crystal, space group, system, method, remark, result
(01-13) ordered Rb1.5K0.5FeO4 surface, No. 164, from the bulk band edges, ML-HSE, -, ionization energy 6.0 eV
Ca4SbPO, I4mm, -, ML-r²SCAN, -, hole mass 0.5 m_e
CuPd (110)/Ta2C (0001), -, -, ML-r2SCAN+rVV10, this method failed a lab check, work of separation 4.9 J/m²
LiTlGa3Si3AgO12, No. 4, -, ML-r²SCAN, -, mean lattice thermal conductivity with one isotope of each element at 300 K by the Boltzmann equation in r2SCAN 1.0 W/(m K)
"Ge/Si1−xSnx (x = 0.0625), coherently strained to (001)-oriented InAs", -, -, ML-HSE06 + spin-orbit coupling, this method failed a lab check, electron barrier from the first layer into the second -0.2 eV
glassy ZrO2-doped ZnO (21 mol% ZrO2), -, -, ML-r2SCAN with HSE06's shift, a learned potential made the glass; this method failed a lab check, estimated Tauc gap 3.1 eV
(20-1) Ca4Ni4MnO3(PO4)(P2O7)3 surface, No. 1, from the bulk band edges, ML-r2SCAN+U, -, ionization energy 7.1 eV
intermetallic TaAgAu, No. 129, -, ML-r²SCAN, -, formation energy -0.1 eV per atom
(001) intermetallic Ca4SnBi2 surface, No. 122, -, ML-GGA-PBEsol, -, surface energy 0.7 J/m²
zinc indium aluminum sulfide (ZnInAlS4), No. 82, T/K = 300, ML-r²SCAN, -, isotopically pure lattice thermal conductivity 10 W/(m K)
Ca3O2, P-3, -, ML-r²SCAN, -, estimated band gap 0.0 eV
CoBeZn, Pnma, -, ML-r²SCAN, -, phonon-limited resistivity at 300 K 21 μΩ cm